Rough figures, taken from calculations and perturbed at random

approximate HSE06 hybrid DFT predicts that the Cu–C complex (Cu_i–C_O) in alpha-quartz SiO2 has a binding energy (positive if they attract) (C_O(0) + Cu_i(+1) → C_O–Cu_i(+1)) of 0.86 eV.

approximate HSE06 hybrid DFT predicts that C on O's site next to Y on Zr's site in monoclinic ZrO2 (P21/c) (remark: the host may rearrange around C_O(+4)) has a binding energy (positive if they attract) (C_O(+4) + Y_Zr(-1) → C_O–Y_Zr(+3)) of 1.07 eV.